Output of a DFT surrogate for materials that may not exist:

We ran ML-r2SCAN on WCo5In7 (Imm2) and found that its hyperbolic bandwidth is 0.000 eV.
When Mg8AgZn2 (P4/mmm) is calculated with ML-r2SCAN, the volume-normalized absorption cross section of a small nanosphere in water (400–700 nm) is 6.86 μm²/μm³.